- SnIn3S8 (space group Cm): ML-r²SCAN+U and HSE06 largest longitudinal component of the piezoelectric stress tensor in any direction 0.95 C/m²
- HgBeTe2 (space group P-4m2): ML-r²SCAN largest longitudinal component of the piezoelectric stress tensor in any direction 0.14 C/m²
- B2PdS (space group I-42d): ML-r²SCAN+rVV10 and r²SCAN largest longitudinal component of the piezoelectric stress tensor in any direction 0.65 C/m²
- RbBe2(BO3)F2 (space group R32): ML-r²SCAN largest longitudinal component of the piezoelectric stress tensor in any direction 0.00 C/m²
- Ag5B3As2S10 (space group Cmm2): ML-r²SCAN largest longitudinal component of the piezoelectric stress tensor in any direction 0.30 C/m²
- MgGa2SiAs4 (space group I-42m): ML-r²SCAN largest longitudinal component of the piezoelectric stress tensor in any direction 0.09 C/m²
- CsSn3O(PO4)(P2O7)2 (space group Cm): ML-r²SCAN largest longitudinal component of the piezoelectric stress tensor in any direction 0.19 C/m²
- LiZn2InSe4 (space group I-42m): ML-r²SCAN largest longitudinal component of the piezoelectric stress tensor in any direction 0.11 C/m²
- Ba2CeAlTe5 (space group Cmc21): ML-r²SCAN+rVV10 and r²SCAN largest longitudinal component of the piezoelectric stress tensor in any direction 0.23 C/m²
- NaGaTeN (space group I212121): ML-r²SCAN largest longitudinal component of the piezoelectric stress tensor in any direction 0.20 C/m²
- AlZnAgHg2S5 (space group Pmm2): ML-r²SCAN largest longitudinal component of the piezoelectric stress tensor in any direction 0.50 C/m²
- Na2OsO3 (space group Cmc21): ML-r²SCAN largest longitudinal component of the piezoelectric stress tensor in any direction 0.50 C/m²
- BaCl2F8 (space group I-4): ML-r²SCAN largest longitudinal component of the piezoelectric stress tensor in any direction 0.24 C/m²
- ZnFe2TeSe3 (space group P1): ML-r²SCAN+rVV10 and r²SCAN largest longitudinal component of the piezoelectric stress tensor in any direction 0.15 C/m²
- Mg2ScNbO6 (space group R3): ML-r²SCAN largest longitudinal component of the piezoelectric stress tensor in any direction 1.29 C/m²
- Ag2In2SeS3 (space group C2): ML-r²SCAN+rVV10 and r²SCAN largest longitudinal component of the piezoelectric stress tensor in any direction 0.40 C/m²
- MnHf(MoO4)3 (space group R3c): ML-r²SCAN+U and HSE06 largest longitudinal component of the piezoelectric stress tensor in any direction 0.16 C/m²
- MgCd3S4 (space group Pmn21): ML-r²SCAN largest longitudinal component of the piezoelectric stress tensor in any direction 0.49 C/m²
- SrLaAsSe (space group R3m): ML-r²SCAN+rVV10 and r²SCAN largest longitudinal component of the piezoelectric stress tensor in any direction 0.13 C/m²
- K2Li6Hg3PdS7 (space group Cm): ML-r²SCAN largest longitudinal component of the piezoelectric stress tensor in any direction 0.43 C/m²
- CdBe2Te3 (space group Cc): ML-r²SCAN+rVV10 and r²SCAN largest longitudinal component of the piezoelectric stress tensor in any direction 0.08 C/m²
- Be3CdGeO5 (space group Fdd2): ML-r²SCAN largest longitudinal component of the piezoelectric stress tensor in any direction 0.98 C/m²
- HgHf(SeO4)3 (space group R3c): ML-r²SCAN+U and HSE06 largest longitudinal component of the piezoelectric stress tensor in any direction 0.21 C/m²
- VBi4O8 (space group P1): ML-r²SCAN+U and HSE06 largest longitudinal component of the piezoelectric stress tensor in any direction 2.93 C/m²
- Cu2Sn2SiTe6 (space group Cc): ML-r²SCAN largest longitudinal component of the piezoelectric stress tensor in any direction 0.60 C/m²
- SrPt2S3 (space group P41212): ML-r²SCAN largest longitudinal component of the piezoelectric stress tensor in any direction 0.00 C/m²
- AgZn3InSe5 (space group P1): ML-r²SCAN largest longitudinal component of the piezoelectric stress tensor in any direction 0.14 C/m²
- MgCdSn2Sb4 (space group I-4): ML-r²SCAN+rVV10 and r²SCAN largest longitudinal component of the piezoelectric stress tensor in any direction 0.03 C/m²
- NdHfF7 (space group P21): ML-r²SCAN largest longitudinal component of the piezoelectric stress tensor in any direction 0.27 C/m²
- SrAg2SnS4 (space group I222): ML-r²SCAN largest longitudinal component of the piezoelectric stress tensor in any direction 0.09 C/m²
- MgCd2S3 (space group Imm2): ML-r²SCAN+rVV10 and r²SCAN largest longitudinal component of the piezoelectric stress tensor in any direction 0.37 C/m²
- KGaCl4 (space group P212121): ML-r²SCAN+rVV10 and r²SCAN largest longitudinal component of the piezoelectric stress tensor in any direction 0.07 C/m²